Interstitial holmium diffusion in C$_2$HoKO$_6$ (C2/c) (ion charge: 2, path: the easiest) was studied in ML-HSE06 on a learned potential's paths, where its activation barrier for hopping equals 1.30 eV. Na migration by the vacancy mechanism in Na3SnBi2 (Cmcm) (path: the easiest) was studied in ML-r2SCAN+rVV10 on a learned potential's paths, where its activation barrier for hopping equals 0.26 eV. Sulfur diffusion via vacancies in Cu$_4$O$_4$STe (P2$_1$3) (ion charge: 2, path: the easiest) was studied in ML-HSE06 on a learned potential's paths, where its activation barrier for hopping equals 1.40 eV. Within ML-HSE06 on a learned potential's paths, O migration by the vacancy mechanism in CsFe3Mo2O11 (P321) (charge: -2, path: the easiest) is found to have an activation barrier for hopping of 0.89 eV. Interstitial bismuth diffusion in Ba$_5$Bi$_6$ (Fdd2) (ion charge: 3, path: the easiest) was studied in ML-r2SCAN+rVV10 on a learned potential's paths, where its activation barrier for hopping equals 0.40 eV. Within ML-r2SCAN on a learned potential's paths, nitrogen diffusion via vacancies in Ga$_2$N$_3$Si (P2$_1$/c) (ion charge: -3, path: the easiest) is found to have an activation barrier for hopping of 2.19 eV. Magnesium diffusion via vacancies in MgO$_6$Ta$_2$ (Pbcn) (ion charge: 2, path: the easiest) was studied in ML-r2SCAN on a learned potential's paths, where its activation barrier for hopping equals 1.75 eV. Ti migration by the interstitial mechanism in TiV(PO4)3 (R3c) (charge: 1, path: the easiest) was studied in ML-r2SCAN on a learned potential's paths, where its activation barrier for hopping equals 1.58 eV. Interstitial tellurium diffusion in CoNiTe$_4$ (P2/m) (path: the easiest) was studied in ML-r2SCAN+rVV10 on a learned potential's paths, where its activation barrier for hopping equals 0.33 eV. Silicon diffusion via vacancies in LaO$_6$SbSi (C2) (ion charge: 3, path: the easiest) was studied in ML-HSE06 on a learned potential's paths, where its activation barrier for hopping equals 2.50 eV. Silver diffusion via vacancies in AgCu$_2$PdSc$_4$ (R$\bar{3}$m) (path: the easiest) was studied in ML-r2SCAN on a learned potential's paths, where its activation barrier for hopping equals 1.06 eV. Strontium diffusion via vacancies in O$_4$Sr$_2$V (I4$_1$/amd) (ion charge: 2, path: the easiest) was studied in ML-r2SCAN+U on a learned potential's paths, where its activation barrier for hopping equals 1.18 eV. Oxygen diffusion via vacancies in GdO$_{16}$PaZr$_6$ (I$\bar{4}$m2) (ion charge: -2, path: the easiest) was studied in ML-HSE06 on a learned potential's paths, where its activation barrier for hopping equals 0.37 eV. Nitrogen diffusion via vacancies in AlN$_7$Ti$_8$ (Fm$\bar{3}$m) (path: the easiest) was studied in ML-r2SCAN on a learned potential's paths, where its activation barrier for hopping equals 3.52 eV. Within ML-r2SCAN+U on a learned potential's paths, nickel diffusion via vacancies in BeNiO$_2$ (Fdd2) (ion charge: 3, path: the easiest) is found to have an activation barrier for hopping of 1.19 eV. Se migration by the interstitial mechanism in TaTiNb9PdSe3 (P4/nmm) (path: the easiest) was studied in ML-r2SCAN on a learned potential's paths, where its activation barrier for hopping equals 1.24 eV.